{"compound": "Si0.25Ge0.75/Si0.9375Sn0.0625 on AlAs(110)", "method": "ML-HSE06 + SOC", "remark": "this method failed a lab check", "hole barrier from the first layer into the second [eV]": 0.35}
{"compound": "monoclinic Er2O5Sn", "space_group": "P2_1/c", "method": "ML-DFT-r2SCAN", "remark": "without LO-TO splitting", "highest zone-center phonon frequency [cm-1]": 735}